Estimated by a model fitted to DFT

Task: estimate the ML-predicted r2SCAN+rVV10 result for a film of CoAl (111) (Pm-3m) on MgTe2O5 (010) (Pbcn) (remark: this method failed a lab check: work of separation).
Answer: work of separation per unit area 1.59 J/m²

Q: What does ML-predicted r2SCAN+rVV10 give for a film of NiAl (110) (Pm-3m) on NbSe2 (0001) (P63/mmc)?
A: The work of separation per unit area is 1.14 J/m².

Task: estimate the ML-predicted r2SCAN+rVV10 result for a film of Sb2S3 (101) (Pnma) on RbF (100) (Fm-3m).
Answer: work of separation per unit area 0.27 J/m²

Q: What does ML-predicted r2SCAN+rVV10 give for a film of Cr3C2 (001) (Pnma) on CaMg2Sb2 (0001) (P-3m1) (remark: this method failed a lab check: work of separation)?
A: The work of separation per unit area is 1.81 J/m².

Task: estimate the ML-predicted r2SCAN+rVV10 result for a film of HfW2 (110) (Fd-3m) on HfSe3 (001) (P21/m) (remark: this method failed a lab check: work of separation).
Answer: work of separation per unit area 2.68 J/m²

Q: What does ML-predicted r2SCAN+rVV10 give for a film of BaSnO3 (100) (Pm-3m) on NiO (100) (Fm-3m)?
A: The work of separation per unit area is 2.67 J/m².

Task: estimate the ML-predicted r2SCAN+rVV10 result for a film of Ir3Si (001) (I4/mcm) on CsPbBr3 (010) (Pnma) (remark: this method failed a lab check: work of separation).
Answer: work of separation per unit area 0.97 J/m²

Q: What does ML-predicted r2SCAN+rVV10 give for a film of Al (110) (Fm-3m) on HoS (100) (Fm-3m)?
A: The work of separation per unit area is 1.24 J/m².

Q: What does ML-predicted r2SCAN+rVV10 give for a film of Ni2Ge (001) (Pnma) on TiSi2 (021) (Cmcm)?
A: The work of separation per unit area is 3.82 J/m².

Task: estimate the ML-predicted r2SCAN+rVV10 result for a film of PtGe2 (110) (Pnnm) on LuRh2 (110) (Fd-3m).
Answer: work of separation per unit area 3.37 J/m²

Q: What does ML-predicted r2SCAN+rVV10 give for a film of TiC (100) (Fm-3m) on ScGe2 (010) (Cmcm)?
A: The work of separation per unit area is 2.05 J/m².

Q: What does ML-predicted r2SCAN+rVV10 give for Hf (0001) on a GeO2 (101) (rutile structure) substrate (remark: this method failed a lab check: a work of adhesion's change between two substrates)?
A: The interface separation energy is 6.54 J/m².

Q: What does ML-predicted r2SCAN+rVV10 give for a film of ScB2 (11-20) (P6/mmm) on K2S (110) (Fm-3m) (remark: this method failed a lab check: work of separation)?
A: The work of separation per unit area is 1.19 J/m².

Task: estimate the ML-predicted r2SCAN+rVV10 result for a film of Zr5Ge3 (0001) (P63/mcm) on KYS2 (0001) (R-3m) (remark: this method failed a lab check: work of separation).
Answer: work of separation per unit area 0.98 J/m²

Task: estimate the ML-predicted r2SCAN+rVV10 result for a film of NbB2 (0001) (P6/mmm) on SnO2 (100) (P42/mnm) (remark: this method failed a lab check: work of separation).
Answer: work of separation per unit area 4.24 J/m²

Task: estimate the ML-predicted r2SCAN+rVV10 result for a film of CoSn (0001) (P6/mmm) on Sc3InN (110) (Pm-3m).
Answer: work of separation per unit area 2.73 J/m²

Q: What does ML-predicted r2SCAN+rVV10 give for R-3c InF3(10-14) on F-43m SiC(111)A?
A: The work of separation per unit area is 2.96 J/m².

Task: estimate the ML-predicted r2SCAN+rVV10 result for a film of Al (110) (Fm-3m) on DyH2 (111) (Fm-3m).
Answer: work of separation per unit area 1.4 J/m²

Q: What does ML-predicted r2SCAN+rVV10 give for Pm-3m YAg(110) on I-42d CuAlTe2(001) (remark: this method failed a lab check: work of separation)?
A: The work of separation per unit area is 1.7 J/m².

Task: estimate the ML-predicted r2SCAN+rVV10 result for Pm-3m CuAu3(100) on Pm-3m BaMoO3(111).
Answer: work of separation per unit area 2.67 J/m²

Q: What does ML-predicted r2SCAN+rVV10 give for a film of Co2Si (100) (Pnma) on HfO2 (100) (P42/nmc) (remark: this method failed a lab check: work of separation)?
A: The work of separation per unit area is 2.14 J/m².

Task: estimate the ML-predicted r2SCAN+rVV10 result for Pm-3n W(110) on R-3m TlErS2(0001) (remark: this method failed a lab check: work of separation).
Answer: work of separation per unit area 1.58 J/m²

Task: estimate the ML-predicted r2SCAN+rVV10 result for a film of Ti5Si4 (101) (P41212) on Ti4O5 (001) (I4/m).
Answer: work of separation per unit area 2.45 J/m²

Q: What does ML-predicted r2SCAN+rVV10 give for a film of CrB (021) (Cmcm) on Xe (111) (Fm-3m) (remark: this method failed a lab check: work of separation)?
A: The work of separation per unit area is 0.25 J/m².

Q: What does ML-predicted r2SCAN+rVV10 give for a film of Pd3Sn (111) (Pm-3m) on InBi (102) (P4/nmm)?
A: The work of separation per unit area is 1.6 J/m².

Task: estimate the ML-predicted r2SCAN+rVV10 result for a film of TaO2 (110) (P42/mnm) on PtSi (100) (Pnma).
Answer: work of separation per unit area 1.68 J/m²

Task: estimate the ML-predicted r2SCAN+rVV10 result for a film of PrMg2 (111) (Fd-3m) on TbHg (111) (Pm-3m).
Answer: work of separation per unit area 2.22 J/m²

Q: What does ML-predicted r2SCAN+rVV10 give for a film of Nb3S4 (10-10) (P63/m) on AgGaS2 (101) (I-42d) (remark: this method failed a lab check: work of separation)?
A: The work of separation per unit area is 1.22 J/m².

Q: What does ML-predicted r2SCAN+rVV10 give for P21/m HfSe3(001) on Fm-3m BaF2(111)?
A: The work of separation per unit area is 0.28 J/m².

Task: estimate the ML-predicted r2SCAN+rVV10 result for a film of NbN (100) (Fm-3m) on Cs2P3 (111) (Fmmm) (remark: this method failed a lab check: work of separation).
Answer: work of separation per unit area 0.67 J/m²

Task: estimate the ML-predicted r2SCAN+rVV10 result for a film of TiB2 (10-12) (P6/mmm) on LaSe (100) (Fm-3m).
Answer: work of separation per unit area 2.15 J/m²

Q: What does ML-predicted r2SCAN+rVV10 give for Ce (111) on a ZrN (001) (rock salt structure) substrate (remark: this method has passed no lab check, and failed one on pairs that react)?
A: The interface separation energy is 2.39 J/m².